# Machine-learning estimates for possibly hypothetical materials

When the (11-20) surface of SmMgIn (P-62m) is calculated with ML-DFT-r2SCAN, the adsorption energy of O by r2SCAN is -3.07 eV.
We ran ML-RPBE on the (02-3) surface of La2ZrAl3Zn2Ag (P-1) and found that its adsorption energy of N by RPBE is -1.76 eV.
We ran ML-DFT-r2SCAN on the (112̄0) face of TbAg₄Sn₅Bi₇ (R3m, no. 160) and found that its adsorption energy of NH3 by r2SCAN is -0.99 eV.
When the (110) face of Sc₂Si₄O₁₁ (P2₁/c, no. 14) is calculated with ML-RPBE, the adsorption energy of N by RPBE is 2.42 eV.
When the (21-30) surface of BaCu3Te3 (P63/m) is calculated with ML-RPBE, the adsorption energy of S by RPBE is 0.05 eV.
When the (20-1) surface of Ti2RuSi2 (C2/m) is calculated with ML-BEEF-vdW, on RPBE's structures, the adsorption energy of H by BEEF-vdW is -0.34 eV.
When the (012) surface of Ca3HfMg3O8 (P21) is calculated with an ML model of the study of adsorption in HSE06+D4 (starting from r2SCAN's structures), the adsorption energy of Cl by HSE06+D4 is -0.40 eV.
When the (111) face of PIn₂ (Fm3̄m, no. 225) is calculated with an ML model of the study of adsorption in HSE06 (starting from r2SCAN's structures), the adsorption energy of H by HSE06 is 0.03 eV.
We ran ML-BEEF-vdW, on RPBE's structures on the (10-11) surface of La2Mn2Cu15 (R-3m) and found that its adsorption energy of H by BEEF-vdW is -0.36 eV.
When the (130) face of Sc₄SiSe₂ (Cmcm, no. 63) is calculated with ML-RPBE, the adsorption energy of CO by RPBE is -1.79 eV.
When the (113) surface of Cu13Si2 (P-1) is calculated with an ML model of the study of adsorption in HSE06+D4 (starting from r2SCAN's structures), the adsorption energy of COOH by HSE06+D4 is -0.94 eV.
When the (015) face of Y₆Au₅Ga (Immm, no. 71) is calculated with ML-DFT-r2SCAN, the adsorption energy of OOH by r2SCAN is 1.27 eV.
When the (010) face of Ag₅Au₃Nb (Cmcm, no. 63) is calculated with an ML model of the study of adsorption in HSE06 (starting from r2SCAN's structures), the adsorption energy of CO by HSE06 is -0.34 eV.
When the (110) face of Si₂CuIn (P4/mmm, no. 123) is calculated with ML-RPBE, the adsorption energy of O by RPBE is -0.68 eV.
When the (010) surface of Al2SiGeSbAs (Pmn21) is calculated with an ML model of the study of adsorption in HSE06 (starting from r2SCAN's structures), the adsorption energy of O by HSE06 is 0.43 eV.
We ran an ML model of the study of adsorption in HSE06+D4 (starting from r2SCAN's structures) on the (001) surface of TmNiAu (Imma) and found that its adsorption energy of OH by HSE06+D4 is -2.13 eV.